# Estimates from a network trained on simulations for real and hypothetical materials (not calculations)

ML-DFT (r2SCAN) run on Ca3As4O12F2 [R-3m, #166] finished: predicted energy gap = 3.39 eV
ML-r2SCAN+rVV10 with HSE06 band edges run on CuAlS2(110) (I-42d) covered by AlSb(110) (F-43m) finished: VBM of AlSb relative to CuAlS2 = 1.07 eV
ML-r2SCAN+U run on Y2TbNbO6 [R-3m, #166] (remark: 4f levels left out) finished: predicted energy gap = 0.88 eV
ML-r2SCAN on a learned potential's paths run on Ca4HfTi3O12 [I4mm, #107], V(O) migration, ion charge: -2, path: the easiest finished: migration energy barrier = 0.57 eV
ML-hybrid DFT (HSE06) run on Ca20Mg3Co2Mo3N24 [P-1, #2] finished: predicted energy gap = 1.69 eV
ML-DFT (r2SCAN) run on Mg3Zn4In4 [Immm] finished: plasma frequency = 6.60 eV
ML-r2SCAN+rVV10 run on InGaAs2(100) (P-4m2) [zincblende (110)]/Nd2S3(101) (Pnma) junction, coincidence cell 2 (remark: this method failed a lab check) finished: ideal work of separation = 0.62 J/m2
ML-DFT (r2SCAN) run on (11-20) AlCo3Ge surface [R3m, #160] finished: electron work function = 4.76 eV
ML-r2SCAN with HSE06 band edges run on Rb3TmNiSn3Bi4 [C222_1, #20], Bi-site vacancy, in the growth that favours it most (remark: further charges may be stable) finished: midgap formation energy = 1.39 eV
ML-DFT (r2SCAN) run on amorphous Nb38Pb31Sn16Zr15 oxide (remark: a learned potential made the glass) finished: ε(0) = 21.7
ML-r2SCAN+rVV10 run on Ca(BrO4)2·4H2O [P-1, #2] finished: predicted energy gap = 4.33 eV
ML-DFT (r2SCAN) run on amorphous SiYAlON (22.4 at.% Si, 14 at.% Y, 3.6 at.% Al, 37.2 at.% O and 22.8 at.% N) (remark: a learned potential made the glass) finished: formation energy per atom (ΔEf) = -2.50 eV atom⁻¹